formula; space group; theory; modulus of rigidity [GPa]
As₅Ba₄Cd₆N₁₅; #36; ML-DFT (r2SCAN); 37.1